Estimates from a network trained on simulations for materials that may not exist (not simulated directly)

ML-r2SCAN+U gives Al3 Cr1 O6 (space group P-31c) a shear modulus of 150 GPa.
ML-r2SCAN gives BaNa2Y3Cr8Sn6Pd4 (space group P-6m2) a shear modulus of 33 GPa.
ML-r2SCAN gives NaCrCoHg4Ir2 (space group P4/mmm) a shear modulus of 26 GPa.
ML-r2SCAN predicts that Ba1 Ni3 Ta5 (space group Pbcm) has a shear modulus of 41 GPa.
ML-r2SCAN gives Fe3 P2 Se12 Zr1 (space group P21) a shear modulus of 19 GPa.
ML-r2SCAN predicts that B7 C1 Cu2 Dy2 (space group Pmm2) has a shear modulus of 142 GPa.
ML-r2SCAN predicts that Ca2 Rh1 Tl3 (space group P63/mmc) has a shear modulus of 25 GPa.
ML-r2SCAN+U predicts that PdV2F12 (space group P21) has a shear modulus of 11 GPa.